Surrogate-model predictions

R-3 BiI3(01-12) on P63/mmc Li3P(10-10)
functional: estimated r²SCAN+rVV10
work of separation: 0.8 J/m²

Ba(110) in contact with WB(110)
functional: estimated r²SCAN+rVV10
remark: this method has passed no lab check, and failed one on pairs that react
work of separation: 2 J/m²

YSF(0001)/Na2Te(110) junction
functional: estimated r²SCAN+rVV10
work of separation: 0.7 J/m²

NbSi2(10-10)/CoPt(001) junction
functional: estimated r²SCAN+rVV10
work of separation: 5.1 J/m²

Fm-3m Pt(110) on P63/mmc TaS2(0001)
functional: estimated r²SCAN+rVV10
work of separation: 2.2 J/m²

SmSI(0001)/RbYS2(10-11) junction
functional: estimated r²SCAN+rVV10
work of separation: 0.2 J/m²

Cr5B3(001)/ZnAl2Se4(100) junction
functional: estimated r²SCAN+rVV10
remark: this method failed a lab check: work of separation
work of separation: 2.2 J/m²

PrB6(111)/Ta2Ni(211) junction
functional: estimated r²SCAN+rVV10
work of separation: 3.6 J/m²